crystal  symmetry  case  theory  remark  result
Cu8HNa3O8  P-1  -  ML-r2SCAN+U and HSE06  -  electronic permittivity 4.41
Cr2O12ScSmY4  Cc  at 300 K  ML-r2SCAN+U  -  isotopically pure lattice thermal conductivity 3.7 W/(m K)
Al2Ga4Hf8In3Sn16  P4mm  -  ML-DFT (r2SCAN)  -  plasma frequency 3.51 eV
cadmium tellurite  P2_1/m  -  ML-DFT (r2SCAN)  -  static dielectric constant 14.8
Er2NiS  Cmcm  (S_Er + Er_S) defect complex, charge: 0  ML-DFT (r2SCAN)  -  energy to exchange two nearby atoms 6.33 eV
yttrium borate  C2/c  (010)-oriented surface  ML-DFT (r2SCAN)  -  ionization energy 6.41 eV
Ge3PPt4Sn2  P-4m2  -  ML-DFT (r2SCAN)  -  formation energy -0.38 eV per atom
amorphous W-Ta-Y (27 at.% Ta and 2 at.% Y, balance W)  -  -  ML-DFT (r2SCAN)  a learned potential made the glass; the modulus is about 15% above a fully relaxed glass's  Young's modulus 193 GPa